Estimated by a model fitted to DFT

At the ML-r2SCAN+rVV10 level, cubic HfMo2 (111) on top of orthorhombic TcP3 (100) (remark: this method failed a lab check: work of separation) shows a W_sep of 4.42 J/m2.
At the ML-r2SCAN+rVV10 level, hexagonal AuSn (10-10) on top of cubic TiW (100) [bcc (100)] shows a W_sep of 3.05 J/m2.
According to ML-r2SCAN+rVV10, cubic HfN (100) on top of cubic TiRe (100) has a W_sep of 6.74 J/m2.
According to ML-r2SCAN+rVV10, orthorhombic RuB2 (110) on top of hexagonal ScB2 (10-11) has a W_sep of 3.62 J/m2.
At the ML-r2SCAN+rVV10 level, orthorhombic CaNb2O4 (100) on top of cubic InP (100) shows a W_sep of 1.31 J/m2.
At the ML-r2SCAN+rVV10 level, cubic Pt (110) on top of hexagonal HfB2 (11-20) shows a W_sep of 5 J/m2.
At the ML-r2SCAN+rVV10 level, hexagonal MgB2 (10-10) on top of tetragonal NbP (103) shows a W_sep of 3.18 J/m2.
According to ML-r2SCAN+rVV10, tetragonal In (001) on top of cubic CaS (100) (remark: this method failed a lab check: work of separation) has a W_sep of 0.47 J/m2.